Calculated results with some random noise added

## ferroelectric orthorhombic hafnium oxide, complex of silicon replacing hafnium and silicon replacing hafnium
approximate HSE06 results
(1+/0) defect level above the top of the valence band: 1.23 eV